1. orthorhombic ZrNb₂C in No. 65: ML-r2SCAN meta-GGA formation energy -0.43 eV atom⁻¹
2. orthorhombic PbO(SO₄)·H₂O in No. 19: ML-r2SCAN meta-GGA shear modulus G 19.0 GPa
3. bilayer MnPS3: ML-r2SCAN+rVV10 (remark: this method failed a lab check) work of separation 0.247 J m⁻²
4. Cu2MgZrO4 in P2/m: ML-r2SCAN meta-GGA hole effective mass 2.51 m0
5. AlPd2Au in P4/mmm: ML-r2SCAN meta-GGA Drude plasma energy ħΩ_p 3.92 eV
6. β-(Al₀.₃₇₅Ga₀.₆₂₅)₂O₃–β-Al₀.₅In₀.₂₅Ga₁.₂₅O₃ heterointerface on a (010) β-Al₀.₇₅Ga₁.₂₅O₃ substrate: an ML model of a dielectric-dependent hybrid with spin–orbit coupling (remark: this method failed a lab check) barrier height for electrons going from β-Al₀.₇₅Ga₁.₂₅O₃ to β-Al₀.₅In₀.₂₅Ga₁.₂₅O₃ -0.62 eV
7. orthorhombic La₃Eu₃Ag₂Pt₁₆ in No. 21: ML-r2SCAN meta-GGA formation energy -0.90 eV atom⁻¹
8. monoclinic Sr₂YAl₁₁O₂₀ in No. 8: an ML model of an optimally tuned hybrid with spin-orbit coupling estimated band-gap energy 7.69 eV